Estimated by a model fitted to DFT

1. zinc-blende boron monoarsenide [F-43m], Si interstitial migration, +2 charge state: ML-r2SCAN migration barrier 1.49 eV
2. zinc telluride (ZnTe), Sn interstitial migration, neutral: surrogate HSE06 migration barrier 0.71 eV
3. orthorhombic yttrium(III) fluoride [Pnma], Ca interstitial migration, +2 charge state: ML-HSE06 migration barrier 1.74 eV
4. rutile germanium(IV) oxide [P4$_{2}$/mnm], Be–vacancy pair moving on the Ge sublattice, -6 charge state: ML-predicted HSE06 migration barrier 2.22 eV
5. zinc monoselenide (ZnSe), Mo interstitial migration, neutral: ML-r2SCAN migration barrier 0.98 eV
6. bixbyite scandium sesquioxide [Ia-3], I–vacancy pair moving on the O sublattice, +1 charge state: surrogate r2SCAN migration barrier 3.24 eV
7. HfO2 [Pca21], In migration by the interstitial mechanism, polar orthorhombic, charge +1: ML-r2SCAN migration barrier 1.64 eV
8. Al2O3 [R-3c], P migration by the vacancy mechanism, corundum, on O's site, paired with a vacancy of O, charge +1: ML-r2SCAN migration barrier 2.68 eV
9. α-quartz silicon(IV) oxide [P3$_{2}$21], Fe interstitial migration, +3 charge state: ML-r2SCAN migration barrier 0.21 eV
10. garnet Y$_{3}$Al$_{5}$O$_{12}$ [Ia-3d], C interstitial migration, -2 charge state: ML-predicted HSE06 migration barrier 1.41 eV
11. InGaAs2 [P-4m2], W migration by the interstitial mechanism, ordered zinc-blende, charge +4: surrogate HSE06 migration barrier 1.39 eV
12. MgO [Fm-3m], N migration by the interstitial mechanism, rock-salt, charge -3: ML-estimated r2SCAN migration barrier 2 eV